Learned estimates of DFT results for possibly hypothetical materials (not calculations):

[ML-r2SCAN+U] ZnMnO3 in P-1, no. 2: energy separation to the next conduction band of the same spin = 0.18 eV
[ML-r2SCAN+U] Ba3Ni2BO9 in P-3m1, no. 164: reflectance (λ = 633 nm) = 18.5 %
[ML-DFT-HSE06] C13H17MoO4S in P21, no. 4: predicted E_gap with SO coupling = 3.01 eV
[ML-r2SCAN with HSE06 band edges] β-Ga2O3(100)–Be2Fe interface (remark: this method failed a lab check): p-type SBH = 4.27 eV
[ML-r2SCAN+SOC] CsCuHo2Te4 in I-4, no. 82: valence-band spin-splitting energy = 0.16 meV
[ML-DFT-r2SCAN] Ac6ON5 in C2/m, no. 12: elastic modulus c66 = 57.7 GPa
[ML-DFT-r2SCAN] Pd2TaO6 in P42/mnm, no. 136: imaginary part of the interband dielectric function at 1.25 eV = 6.9
[ML-DFT-r2SCAN] NbWSi3 in Cmcm, no. 63: percentage of solar radiation absorbed by an opaque slab = 49.6 %